Machine-learning estimates, not calculations

compound, functional, remark, result
rock-salt LiI(110) with a cubic YIr2(110) overlayer, ML-estimated r2SCAN+rVV10, this method failed a lab check: work of separation, interface separation energy 1.1 J m-2
tetragonal BaTiO3(100) with a tetragonal Ga2AsP(100) [zincblende (110)] overlayer, ML-estimated r2SCAN+rVV10, -, interface separation energy 0.7 J m-2
fcc Ag(111) with a C49 ZrSi2(010) overlayer, ML-estimated r2SCAN+rVV10, -, interface separation energy 2.4 J m-2
orthorhombic Ba2PdF6(111) with a rhombohedral Al2O3(0001) overlayer, ML-estimated r2SCAN+rVV10, -, interface separation energy 1.3 J m-2
cubic GaAs(110) with a hexagonal Co(10-10) overlayer, ML-estimated r2SCAN+rVV10, this method failed a lab check: work of separation, interface separation energy 2.1 J m-2
cubic ScNiSb(110) with a hexagonal Zn(0001) overlayer, ML-estimated r2SCAN+rVV10, this method failed a lab check: work of separation, interface separation energy 1.5 J m-2
hexagonal La(0001) with a hexagonal CuS(0001) overlayer, ML-estimated r2SCAN+rVV10, -, interface separation energy 4.4 J m-2
CoAl(110)/Y-terminated YB2(0001) stack, ML-estimated r2SCAN+rVV10, "this method has passed no lab check, and failed one on pairs that react", work of interfacial separation per unit area 3.1 J m-2